# Learned estimates of DFT results for possibly hypothetical materials

When AgLiGe₂Cl₆ (R3) is calculated with ML-r2SCAN+rVV10, the hole eff. mass is 2.69 mₑ.

When K₂TiSi₄O₁₁ (I4/m) is calculated with ML-r2SCAN, the hole eff. mass is 4.6 mₑ.

We ran ML-r2SCAN on Ag3Y2(BO3)3 (Amm2) and found that its hole eff. mass is 3.7 mₑ.

When the lanthanum nickel aluminum oxide La₃NiAlO₇ (F-43m) is calculated with ML-r2SCAN, the hole eff. mass is 4.5 mₑ.

When As₄FeS₇ (C2/m) is calculated with ML-r2SCAN, the hole eff. mass is 3.6 mₑ.

When RbLuS2 (R-3m) is calculated with ML-r2SCAN+rVV10, the hole eff. mass is 0.83 mₑ.

We ran ML-r2SCAN on Ca2HfRuO6 (P21/c) and found that its hole eff. mass is 4.2 mₑ.

We ran ML-r2SCAN+rVV10 on C16H13BrN2O2 (P-1) and found that its hole eff. mass is 8.7 mₑ.

When SrCa₂SbO₆ (P1) is calculated with ML-r2SCAN, the hole eff. mass is 11.0 mₑ.

We ran ML-r2SCAN+rVV10 on H₁₄C₁₂IN₁₁ (P-1) and found that its hole eff. mass is 10.5 mₑ.

We ran ML-r2SCAN+rVV10 on Sn₂As₂O₅ (P-3m1) and found that its hole eff. mass is 1.23 mₑ.

We ran ML-r2SCAN+U on Sc₃V₇Ni₂P₆O₃₆ (C2/m) and found that its hole eff. mass is 14.7 mₑ.

We ran ML-r2SCAN+rVV10 on Cs4Ca3Br10 (I4/mmm) and found that its hole eff. mass is 4.6 mₑ.

We ran ML-r2SCAN on Ba7Mg12PbO20 (P4/nmm) and found that its hole eff. mass is 1.29 mₑ.

When Sr₂Ta₃Mn₈Al₃Pb₃O₃₄ (P-31c) is calculated with ML-r2SCAN+U, the hole eff. mass is 4.4 mₑ.

When Gd₄H₄IBr₄Cl₃ (P-1) is calculated with ML-r2SCAN+rVV10, the hole eff. mass is 3.22 mₑ.

When the cesium strontium calcium chloride Cs₂SrCaCl₆ (Fm-3m) is calculated with ML-r2SCAN+rVV10, the hole eff. mass is 2.62 mₑ.

We ran ML-r2SCAN+rVV10 on La3MgAlSe7 (P63) and found that its hole eff. mass is 1.05 mₑ.

We ran ML-r2SCAN on K₃Sm(BS₃)₂ (Pnma) and found that its hole eff. mass is 1.59 mₑ.

When Pb2AuI7 (P-1) is calculated with ML-r2SCAN+rVV10, the hole eff. mass is 1.38 mₑ.

We ran ML-r2SCAN on lithium orthogermanate (Cmcm) and found that its hole eff. mass is 3.5 mₑ.

When yttrium selenite (P-1) is calculated with ML-r2SCAN, the hole eff. mass is 5.4 mₑ.

When GePO₃N (P2₁/c) is calculated with ML-r2SCAN, the hole eff. mass is 4.0 mₑ.

We ran ML-r2SCAN+rVV10 on C₁₄H₁₈N₄O₁₂Zn (P-1) and found that its hole eff. mass is 8.3 mₑ.

We ran ML-r2SCAN+U on Co₂Mn₃Cu(PO₄)₆ (P1) and found that its hole eff. mass is 6.5 mₑ.

When LiPSe2 (Cc) is calculated with ML-r2SCAN, the hole eff. mass is 1.02 mₑ.

We ran ML-HSE06 on copper niobate (P-4m2) and found that its hole eff. mass is 3.5 mₑ.

When the cobalt manganese gold oxide CoMn₂AuO₆ (C2/m) is calculated with ML-r2SCAN+U, the hole eff. mass is 2.08 mₑ.

When Lu₄HfZr₃O₁₂F₄ (P2₁/c) is calculated with ML-r2SCAN, the hole eff. mass is 2.87 mₑ.

When CsBa₃Na₃SrH₁₂ (C2/c) is calculated with ML-r2SCAN, the hole eff. mass is 1.49 mₑ.

We ran ML-r2SCAN on the uranium palladium antimonide U₃Pd₃Sb₄ (I-43d) and found that its hole eff. mass is 3.8 mₑ.

When C₁₁H₁₈N₄O₂S₂ (P-1) is calculated with ML-r2SCAN+rVV10, the hole eff. mass is 9.0 mₑ.